Estimated by a model fitted to DFT

estimated r2SCAN+rVV10 gives La(111)/Y-terminated YB<sub>2</sub>(0001) (aluminium diboride structure) (remark: this method has passed no lab check, and failed one on pairs that react) a work of separation of 1.73 J m⁻².
estimated r2SCAN+rVV10 gives a ferroelectric orthorhombic HfO<sub>2</sub>(100)/β-TeO<sub>3</sub>(01-12) junction a work of separation of 2.75 J m⁻².
estimated r2SCAN+rVV10 predicts that Fm-3m Co2MnSn(110) on R-3m CdCN2(01-12) (remark: this method failed a lab check: work of separation) has a work of separation of 1.04 J m⁻².
estimated r2SCAN+rVV10 predicts that a cubic YIr<sub>2</sub>(111)/CaCu5-type ThIr<sub>5</sub>(11-21) junction has a work of separation of 4.3 J m⁻².
estimated r2SCAN+rVV10 gives a cubic SrTl(110)/tetragonal Sn(100) junction a work of separation of 1.32 J m⁻².
estimated r2SCAN+rVV10 gives a δ-Ni<sub>2</sub>Si(001)/orthorhombic Ag<sub>3</sub>Sn(100) junction a work of separation of 2.34 J m⁻².
estimated r2SCAN+rVV10 predicts that Im-3m W(100) on Fm-3m SrS(100) (remark: this method failed a lab check: work of separation) has a work of separation of 1.27 J m⁻².
estimated r2SCAN+rVV10 predicts that P6/mmm NbAu2(10-11) on Cmcm Pd3Te2(010) has a work of separation of 2.49 J m⁻².